# ML estimates (not calculations)

CrAs3Se6 [P21/m, no. 11], As-on-Cr antisite defect, growth conditions giving the lowest defect formation energy
functional: ML-r2SCAN+rVV10 with HSE06 band edges
remark: further charges may be stable
formation energy with the Fermi level at midgap: 0.20 eV

CsPrTeCl2 [Pnma, no. 62], Pr-site vacancy, growth conditions giving the lowest defect formation energy
functional: ML-r2SCAN+rVV10 with HSE06 band edges
remark: further charges may be stable
formation energy with the Fermi level at midgap: 2.06 eV